Estimates, from a fitted model

For each compound: ML-estimated Young's modulus [GPa]; ML-estimated linear thermal expansion coefficient [10⁻⁶/K]; ML-estimated Debye characteristic temperature [kelvin]
LiSn2Ir 125 14 259
Er2Gd2Sc2Si6O21 177 3.1 526
Ta₂.₇Ti₅.₃O₀.₀₂ 75 7.3 198
La2Ni6Pt 132 11 275
K₂Sr₂Si₂O₇ 88 14 413
SrGe₄ 72 16 267
La₂Sr 27.0 14 146
Al₄V₂P 225 11 582
Mn₀.₉Zn₀.₁O₀.₉₇ [Fm-3m] 145 12 499
BaCo₂Sn₂ 76 14 238
Ti2Pr2Re3Tl3O19 91 11 279
Zr7Nb3C7N3 434 7.3 684
P₀.₈Au₀.₂C₂ 33.1 19 261
Mn₀.₉Co₂.₁Pt 228 11 349
Ti₀.₃₂Nb₀.₆₈Al₂ 232 11 579
Ru0.86As0.14 339 7.9 430
Sc₂MgSi₂ 163 12 553
La₃Zn₂Ni₂N₃ 135 13 290
Ta₀.₃₃Fe₀.₆₇ 281 8 407
Zr₄NbV 66 7.9 194
Sc1.45Yb0.55Si2O7 205 3.9 605
Ta₀.₅V₀.₅C 495 7.7 692
InFeGeO₅ 165 7.2 481
Fe₃.₂₇Ge₀.₇₃N₀.₉₅ 181 14 385